| Compound | Symmetry | Theory | Rigidity modulus [GPa] |
|---|---|---|---|
| Al15Cu2Si23Ge7W21 | C2/m | ML-r2SCAN meta-GGA | 144 |
| Ta₂ReFe | Fm-3m | ML-r2SCAN meta-GGA | 107 |
| TlMn₂Br₅ | Pna2₁ | ML-r²SCAN+rVV10 | 10.6 |
| Y₇Pt₂Se₂ | Imm2 | ML-r2SCAN meta-GGA | 33.4 |
| Ag₃VS₄ | I-43m | ML-r²SCAN+rVV10 | 7.7 |
| Mo₂Ta₄C₅ | C2 | ML-r2SCAN meta-GGA | 184 |
| Rb₁₀VSb₆O₁₃ | Cm | ML-r2SCAN meta-GGA | 10.8 |
| Ca₃Mg₂Al₄Si₄As₂ | C2/m | ML-r2SCAN meta-GGA | 42.3 |